Surrogate-model predictions

a film of tungsten disilicide (110) on iron platinum (001) was studied in ML-predicted r2SCAN+rVV10, where its work of separation equals 4.6 J/m². Within ML-predicted r2SCAN+rVV10, a film of hafnium nitride (100) on titanium monoboride (001) is found to have a work of separation of 5 J/m². Within ML-predicted r2SCAN+rVV10, a film of TiRe (100) on YCuS2 (100) (remark: this method failed a lab check: work of separation) is found to have a work of separation of 2 J/m². Within ML-predicted r2SCAN+rVV10, P63/mmc AlTi4N3(0001) on R-3m B6P(01-12) (remark: this method failed a lab check: work of separation) is found to have a work of separation of 5.2 J/m². Within ML-predicted r2SCAN+rVV10, a film of SrTl (110) on aluminum niobate (001) (remark: this method failed a lab check: work of separation) is found to have a work of separation of 0.8 J/m². a film of copper germanium telluride (010) on mercuric iodide (001) was studied in ML-predicted r2SCAN+rVV10 (remark: this method failed a lab check: work of separation), where its work of separation equals 0.3 J/m². a film of iron platinum (001) on TiTc (100) was studied in ML-predicted r2SCAN+rVV10, where its work of separation equals 5 J/m². Within ML-predicted r2SCAN+rVV10, a film of bismuth oxybromide (001) on scandium borate (10-14) is found to have a work of separation of 0.3 J/m².